Surrogate-model predictions for materials that may not exist.

Hg0.6875Cd0.3125Te/Hg0.3125Cd0.6875S0.5Te0.5 on CdTe(001)
functional: ML-HSE06+SOC
remark: this method failed a lab check
electron barrier from the first layer into the second: 0.16 eV

In0.875Al0.125As0.125P0.875/InAlAs (68.75% In) (substrate: InP(001))
functional: ML-HSE06+SOC
remark: this method failed a lab check
electron barrier from the first layer into the second: -0.14 eV

Mg0.125Cd0.25Zn0.625O/InGaN (18.75% In) (substrate: Al0.1875Ga0.8125N(10−10))
functional: ML-HSE06+SOC
remark: this method failed a lab check
electron barrier from the first layer into the second: 0.22 eV

InGaAs (81.25% In)/In0.125Al0.875As0.25Sb0.75 (substrate: In0.9375Al0.0625P(001))
functional: ML-HSE06+SOC
remark: this method failed a lab check
electron barrier from the first layer into the second: 0.98 eV

InAlAs (56.25% In)/AlSb (substrate: InP(001))
functional: ML-HSE06+SOC
remark: this method failed a lab check
electron barrier from the first layer into the second: 0.46 eV

AlPSb (37.5% Sb)/SiGe (12.5% Ge) (substrate: Ge(110))
functional: ML-HSE06+SOC
remark: this method failed a lab check
electron barrier from the first layer into the second: -0.16 eV

In0.0625Al0.9375P/In0.0625Ga0.9375As on In0.375Al0.625As(001)
functional: ML-HSE06+SOC
remark: this method failed a lab check
electron barrier from the first layer into the second: -0.04 eV

InGaAs (50% In)/AlGaAs (37.5% Al) (substrate: GaAs(110))
functional: ML-HSE06+SOC
remark: this method failed a lab check
electron barrier from the first layer into the second: 0.59 eV

InAlAs (50% In)/InAlAs (81.25% In) (substrate: In0.25Ga0.75As(110))
functional: ML-HSE06+SOC
remark: this method failed a lab check
electron barrier from the first layer into the second: -0.40 eV

Si0.8125Ge0.1875/Si0.5Ge0.5 on Si0.125Ge0.875(001)
functional: ML-HSE06+SOC
remark: this method failed a lab check
electron barrier from the first layer into the second: 0.29 eV

SiGe (78.125% Ge)/SiGe (59.375% Ge) (substrate: Si(110))
functional: ML-HSE06+SOC
remark: this method failed a lab check
electron barrier from the first layer into the second: 0.00 eV

SiGe (34.375% Ge)/SiGe (50% Ge) (substrate: Si(001))
functional: ML-HSE06+SOC
remark: this method failed a lab check
electron barrier from the first layer into the second: 0.07 eV